MoAl4Ir in F-43m was studied in ML-DFT-r2SCAN, where its avg. Im ε_inter for λ from 800 to 2500 nm equals 22.

Within ML-DFT-r2SCAN, GaAg3Ge2Au12 in Amm2 is found to have an avg. Im ε_inter for λ from 800 to 2500 nm of 58.

Within ML-DFT-r2SCAN, HfZr8Mn in P-6m2 is found to have an avg. Im ε_inter for λ from 800 to 2500 nm of 56.

MnGaSn in P4/nmm was studied in ML-DFT-r2SCAN, where its avg. Im ε_inter for λ from 800 to 2500 nm equals 43.